ML estimates for materials that may not exist (not calculations):

ML-r2SCAN meta-GGA run on Pt₂GaSi₂ (space group P6₃/mmc) finished: modulus of elasticity in shear = 46.4 GPa